Calculated results with some random noise added

HfZrO4 (Pc), nearest-neighbour pair of Y occupying one Hf site and one Ga atom in place of a host Hf atom, an ordered alloy / approximate HSE06 (remark: the host may rearrange around Ga_Hf–Y_Hf(0)) / thermodynamic 0/-1 level above the valence band 1.06 eV
monoclinic HfO2, W occupying one Hf site adjacent to one S atom in place of a host O atom / approximate HSE06 (remark: S_O–W_Hf(+8) may not be converged; S_O–W_Hf(+6) may not be converged; the host may rearrange around S_O–W_Hf(+6); the host may rearrange around S_O–W_Hf(+8); a level of S_O–W_Hf may be missing) / +8/+6 level, VBM-referenced 0.94 eV
cubic ZnTe, first-neighbour pair formed by the P_Te substitutional defect and a vacant Te site / approximate HSE06 (remark: the host may rearrange around P_Te–v_Te(-1); P_Te–v_Te can rearrange into a lower defect) / location of ε(+1/-1) above the valence band edge 1.53 eV
h-BN (P63/mmc), nearest-neighbour pair of C on the N sublattice and the Mg-on-B substitution / approximate HSE06 (remark: C_N–Mg_B(-1) has rearranged away from the named sites) / distance of the 0/-1 level below the conduction band 3.07 eV
rutile GeO2 (P42/mnm), Sb on Ge's site next to interstitial H / approximate HSE06 / binding energy (positive if they attract) (between neutral defects) -0.42 eV
Si3N4 (P63/m), C on N moving with a neighbouring V_N in charge state 0, β-phase / approximate HSE06 (remark: In r2SCAN a form with the empty site further from the guest, or the host further rearranged, lies up to 0.4 eV below the lowest compact form; The program warned of excitonic_instability at the lowest form or on the highest hop, so an electronic state may not be the lowest; At the highest saddle the closed shell isn't the lowest electronic state) / activation energy for migration (at least along [0 0 1]) 5.18 eV
monoclinic ZrO2, Sc on the Zr site paired with a V_O vacancy / approximate HSE06 (remark: at or just beyond a band edge in HSE06) / ε(-1/-2) above the valence band maximum 5.22 eV
zinc-blende AlAs, Sn_i in charge state +2 / approximate r2SCAN / migration barrier (in all three dimensions) 0.86 eV
rhombohedral perovskite LaAlO3, substitutional Ca on the La sublattice beside Ca in place of one La atom / approximate HSE06 / E_B (neutral) -0.17 eV
3C-SiC (F-43m), O on C's site next to a vacancy of C / approximate HSE06 / +1/0 thermodynamic level (from VBM) 1.31 eV
CaF2 (Fm-3m), first-neighbour pair formed by a vacancy left by a missing F atom and the V_Ca defect / approximate HSE06 (remark: the host may rearrange around v_Ca(0)) / binding energy (positive if they attract) (between neutral defects) 6.62 eV
molybdenite (MoS2) (P63/mmc), O at a S site paired with Se replacing a S atom / approximate HSE06 / binding energy for all-neutral constituents 0.39 eV